Machine-learning estimates, not calculations

calcium difluoride (No. 225), Co-Y pair (Co_i–Y_Ca) by ML-predicted HSE06 → binding energy (positive if they attract) (Y_Ca(+1) + Co_i(+1) → Y_Ca–Co_i(+2)) -0.34 eV
gallium mononitride, P-Cl pair (P_N–Cl_N) by ML-HSE06 (remark: shallow levels aren't counted) → transition level above valence band (+2/0) 2.99 eV
germanium, P diffusing interstitially, q = -1 by ML-estimated r2SCAN → migration barrier 0.64 eV
cubic yttrium sesquioxide (No. 206), Cl-Si pair (Cl_i–Si_Y) by estimated HSE06 (remark: shallow levels aren't counted) → transition level above valence band (0/-2) 4.92 eV